Surrogate-model predictions

- α-quartz SiO2, nearest-neighbour configuration of substitutional Li on the Si site and the Y-on-Si substitution: ML-HSE06 (remark: shallow levels aren't counted) ε(-3/-4) above the valence band maximum 5.42 eV
- zinc-blende ZnSe (space group F-43m), Nb atom occupying a Zn site next to a Zn vacancy: ML-HSE06 (remark: shallow levels aren't counted) ε(+1/-1) above the valence band maximum 0.34 eV
- β-Ga2O3, Be replacing a Ga atom paired with Mo at a Ga site: ML-predicted HSE06 (remark: shallow levels aren't counted) +1/0 level relative to the VBM 2.48 eV
- monoclinic ZrO2, Ba_Zr-Sr_Zr pair: ML-HSE06 (remark: shallow levels aren't counted) E(-2/-4) − E_VBM 2.21 eV